Machine-learning estimates, not calculations

With estimated HSE06, we obtain for Re on Si moving with a neighbouring V_Si with charge +3 in 4H-SiC a migration barrier of 5.43 eV.